Estimates, from a fitted model

compound | ML-estimated band-gap energy [eV]
V4AlSe8 is 0.18
Cd0.6Zn1.4BiVO6 is 2.5
FeKSi2Se6 is 1.8
Lu0.6Ga1.4O3 is 4.7
Sr0.25Ba0.75EuCoO4 is 1.7
K2Pd0.85Pt0.15Br4 is 1.7
Ge0.92Si0.08Te (Fm-3m) is 0.58
AgSmS2 is 2.2
CaSrO2 is 6.1
Nb0.2Ta0.8NO is 2.2
YNaTe2O6 is 3.9
BrI5Rb2Sn (Fm-3m) is 1.4
Mn1.1Co1.9SeO6 is 2.3
Dy3.6Tm0.4Si2S3O7 is 3.5
NaCe0.75La0.25Se2 is 2.2
KSbAs2S6 is 2.1